Learned estimates of DFT results for real and hypothetical materials (not first-principles results)

Calculations on F(O) in Bi₂MoO₆ (space group I4₁/acd) with ML-HSE06 (remark: further charges may be stable) yield an ε(+/0) − Ev of 2.5 eV.

Calculations on Fe on Nb's site in YNbO4 (space group C2/c) with ML-r2SCAN with HSE06 band edges (remark: further charges may be stable) yield an ε(+/0) − Ev of 1.1 eV.

Calculations on Zr(Y) in AgYSe₂ (space group P3̄m1) with ML-DD-RSH-CAM (remark: further charges may be stable) yield an ε(+/0) − Ev of 1.7 eV.

With ML-DD-RSH-CAM, we obtain for P on O's site in BiB2O4F (space group P32) (remark: further charges may be stable) an ε(+/0) − Ev of 3.4 eV.